Properties predicted by machine learning for known or invented materials

We ran ML-r2SCAN+rVV10 on Nb2CS2/1L GaTe and found that its unrelaxed W_sep is 0.27 J/m^2.
When monolayer PtSe2 on In(001) is calculated with ML-r2SCAN+rVV10, the unrelaxed W_sep is 0.51 J/m^2.